Surrogate-model predictions

crystal & space group & system & theory & remark & result \\
\hline
3C-carborundum & - & Cl–Mn complex (Cl_{C}–Mn_{i}) & ML-HSE06 & shallow levels aren't counted & transition level above valence band (+2/+1) 1.61 eV \\
diamond cubic elemental silicon & Fd-3m, #227 & B–Pd complex (B_{Si}–Pd_{Si}) & surrogate HSE06 & - & binding energy (positive if they attract) (Fermi level at mid-gap) 0.23 eV \\
monoclinic hafnium(IV) oxide & - & N–Re complex (N_{O}–Re_{Hf}) & ML-estimated HSE06 & - & binding energy (positive if they attract) (Fermi level at the host's own trapped hole's level) -2.77 eV \\
rock-salt magnesium monoxide & - & interstitial S (S_{i}) diffusion, -2 charge state & ML-predicted r²SCAN & - & migration barrier 1.86 eV \\
zinc-blende ZnS & - & interstitial Zr (Zr_{i}) diffusion, +2 charge state & ML-r²SCAN & - & migration barrier 1.26 eV \\
Si2N2O & Cmc21 & Ti on Si's site next to a vacancy of Si & ML-predicted HSE06 & - & binding energy (positive if they attract) (Ti_Si(0) + v_Si(-3) → Ti_Si–v_Si(-3)) 1.01 eV \\
Ga2O3 & C2/m & Fe migration by the interstitial mechanism, β-phase, charge +1 & ML-HSE06 & - & migration barrier 0.14 eV \\
C & Fd-3m & interstitial Li next to interstitial N & ML-estimated HSE06 & - & binding energy (positive if they attract) (between neutral defects) 4.91 eV \\